Crystal & Space group & System & Method & Result \\
\hline
K$_3$NaFe$_2$O$_8$ & P1 & temp. 300 K & ML-r²SCAN & isotopically pure lattice thermal conductivity 0.71 W/(m K) \\
ZnZrNb$_2$O$_8$ & P2/c & temp. 300 K & ML-r²SCAN & isotopically pure lattice thermal conductivity 3.00 W/(m K) \\
CaSn$_2$Te$_3$ & Immm & - & ML-r²SCAN+rVV10 & mean lattice thermal conductivity with one isotope of each element at 300 K by the Boltzmann equation in r2SCAN 1.59 W/(m K) \\
Zn$_2$MoWO$_8$ & P1 & temperature: 300 & ML-r²SCAN & mean lattice thermal conductivity with one isotope of each element at 300 K by the Boltzmann equation in r2SCAN 1.97 W/(m K) \\
Sr$_6$Mg$_{11}$F$_{34}$ & P4$_2$mc & - & ML-r²SCAN & mean lattice thermal conductivity with one isotope of each element at 300 K by the Boltzmann equation in r2SCAN 2.08 W/(m K) \\
KCuF3 & I4/mcm & at 300 K & ML-r²SCAN & isotopically pure lattice thermal conductivity 2.15 W/(m K) \\
CuGaRhO$_4$ & P4$_1$22 & temp. 300 K & ML-r²SCAN & isotopically pure lattice thermal conductivity 5.4 W/(m K) \\
Zn$_3$Cu$_7$Si$_3$BS$_{14}$ & Cc & - & ML-r²SCAN+rVV10 & mean lattice thermal conductivity with one isotope of each element at 300 K by the Boltzmann equation in r2SCAN 4.0 W/(m K) \\
CaTe & P6$_3$/mmc & temperature: 300 & ML-r²SCAN+rVV10 & mean lattice thermal conductivity with one isotope of each element at 300 K by the Boltzmann equation in r2SCAN 6.0 W/(m K) \\
FeGePaO$_6$ & Fdd2 & temp. 300 K & ML-r²SCAN+U & isotopically pure lattice thermal conductivity 4.9 W/(m K) \\
Ba$_2$TiSe$_5$ & P2$_1$/c & temperature: 300 & ML-r²SCAN+rVV10 & mean lattice thermal conductivity with one isotope of each element at 300 K by the Boltzmann equation in r2SCAN 0.71 W/(m K) \\
Mg2BeZnCdTe5 & C2/c & temperature: 300 & ML-r²SCAN+rVV10 & mean lattice thermal conductivity with one isotope of each element at 300 K by the Boltzmann equation in r2SCAN 5.2 W/(m K) \\
MgHg$_2$CdTe$_4$ & I$\bar{4}$2m & temp. 300 K & ML-r²SCAN+rVV10 & isotopically pure lattice thermal conductivity 0.71 W/(m K) \\
DyAl$_3$C$_3$ & R3m & temp. 300 K & ML-r²SCAN & isotopically pure lattice thermal conductivity 13.2 W/(m K) \\
Zr3Au4Sn4 & P-43m & - & ML-r²SCAN & mean lattice thermal conductivity with one isotope of each element at 300 K by the Boltzmann equation in r2SCAN 6.8 W/(m K) \\
RbNaAcLaO$_4$ & Cmm2 & temperature: 300 & ML-r²SCAN & mean lattice thermal conductivity with one isotope of each element at 300 K by the Boltzmann equation in r2SCAN 2.81 W/(m K) \\
Sr$_2$LaAg$_5$O$_6$ & C2/m & temp. 300 K & ML-r²SCAN & isotopically pure lattice thermal conductivity 1.87 W/(m K) \\
CaGa$_2$SiTe$_4$As$_4$ & R$\bar{3}$m & temp. 300 K & ML-r²SCAN & isotopically pure lattice thermal conductivity 2.39 W/(m K) \\
Ac$_3$BiO$_7$ & Cmcm & - & ML-r²SCAN & mean lattice thermal conductivity with one isotope of each element at 300 K by the Boltzmann equation in r2SCAN 2.56 W/(m K) \\
AgZnGaO$_3$ & Cm & - & ML-r²SCAN & mean lattice thermal conductivity with one isotope of each element at 300 K by the Boltzmann equation in r2SCAN 5.1 W/(m K) \\
Be2TeS & I-42d & temperature: 300 & ML-r²SCAN & mean lattice thermal conductivity with one isotope of each element at 300 K by the Boltzmann equation in r2SCAN 42 W/(m K) \\
VPbO$_3$ & P$\bar{3}$1m & - & ML-r²SCAN & mean lattice thermal conductivity with one isotope of each element at 300 K by the Boltzmann equation in r2SCAN 4.9 W/(m K) \\
Zn$_2$Ti$_2$O$_5$ & C2/m & temp. 300 K & ML-r²SCAN+U & isotopically pure lattice thermal conductivity 4.5 W/(m K) \\
Os$_2$GeSi$_2$ & Pbcn & temp. 300 K & ML-r²SCAN+rVV10 & isotopically pure lattice thermal conductivity 5.3 W/(m K) \\
K2HgGeSe4 & I-42m & at 300 K & ML-r²SCAN+rVV10 & isotopically pure lattice thermal conductivity 0.90 W/(m K) \\
Gd$_2$Mg$_2$O$_5$ & P$\bar{3}$m1 & temp. 300 K & ML-r²SCAN & isotopically pure lattice thermal conductivity 5.4 W/(m K) \\
Sr$_2$Ca$_4$Ho$_3$Ta$_3$O$_{18}$ & P2$_1$ & temp. 300 K & ML-r²SCAN & isotopically pure lattice thermal conductivity 1.95 W/(m K) \\
Ba$_3$LaAl$_3$Te$_8$S & P$\bar{1}$ & temperature: 300 & ML-r²SCAN+rVV10 & mean lattice thermal conductivity with one isotope of each element at 300 K by the Boltzmann equation in r2SCAN 0.57 W/(m K) \\
Cs2PdF6 & Fm-3m & - & ML-r²SCAN+rVV10 & mean lattice thermal conductivity with one isotope of each element at 300 K by the Boltzmann equation in r2SCAN 0.96 W/(m K) \\
ZrNb2Zn3F18 & P3m1 & at 300 K & ML-r²SCAN & isotopically pure lattice thermal conductivity 1.49 W/(m K) \\
Na4SiSe4 & Pnma & - & ML-r²SCAN & mean lattice thermal conductivity with one isotope of each element at 300 K by the Boltzmann equation in r2SCAN 0.66 W/(m K) \\
Zn$_2$Mn$_2$Cr$_2$O$_9$ & P$\bar{3}$c1 & temp. 300 K & ML-r²SCAN+U & isotopically pure lattice thermal conductivity 9.8 W/(m K) \\